Machine-learning estimates, not calculations

estimated r2SCAN+rVV10 run on CuInO2(11-20) (R-3m)/CsPbBr3(100) (Pm-3m) finished: work of separation = 0.8 J/m²